Machine-learning estimates, not calculations

formula & functional & remark & work of separation (WoS) [J m⁻²] \\
\hline
tetragonal V$_{3}$B$_{2}$(201)/cubic yttrium monoselenide (100) & surrogate r2SCAN+rVV10 & - & 2.04 \\
cubic NiMnSb(111)/cubic gallium arsenide (111)B & surrogate r2SCAN+rVV10 & this method failed a lab check: work of separation & 2.42 \\